Estimated by a model fitted to DFT

* monoclinic HfO2 in P21/c, one Si atom in place of a host O atom paired with a single H interstitial at nearest-neighbour distance: ML-predicted HSE06 binding energy (Fermi level at mid-gap) 1.27 eV